Machine-learning estimates, not calculations

- I4/mmm Mn2Au(001) on R-3m LaCuO2(01-12): estimated r2SCAN+rVV10 (remark: this method failed a lab check: work of separation) work of separation W_sep 1.47 J/m²
- Sr-terminated SrZrO₃(101) (orthorhombic perovskite type)–CuAu(101) interface: estimated r2SCAN+rVV10 (remark: this method failed a lab check: a work of adhesion's change between two substrates) work of separation W_sep 0.93 J/m²
- Pd₂B(010)/Tl(0001) interface: estimated r2SCAN+rVV10 work of separation W_sep 1.85 J/m²
- TaO₂(110)/CaS(100) interface: estimated r2SCAN+rVV10 (remark: this method failed a lab check: work of separation) work of separation W_sep 0.98 J/m²